Machine-learning estimates, not calculations

Within estimated HSE06, substitutional Ti on the Al site paired with W at a site normally held by Al at nearest-neighbour distance in α-Al2O3 (remark: shallow levels aren't counted) is found to have a depth of the 0/-1 level below the CBM of 2.12 eV.

Within ML-predicted HSE06, substitutional W on the Hf site next to Sr occupying one Zr site in Hf0.5Zr0.5O2 in hafnia's polar orthorhombic form, with Hf and Zr in alternate (001) planes (remark: shallow levels aren't counted) is found to have a 0/-1 thermodynamic level below the CBM of 2.15 eV.

Within surrogate HSE06, the Mg_Hf-Te_O pair in HfO2 (space group Pca21) (remark: shallow levels aren't counted) is found to have a -2/-4 thermodynamic level below the CBM of 0.04 eV.